ML-HSE gives trigonal ScTlGeBr6 (P312) a predicted bandgap of 3.57 eV.
ML-HSE gives B2S3 (P-6c2) a predicted bandgap of 3.14 eV.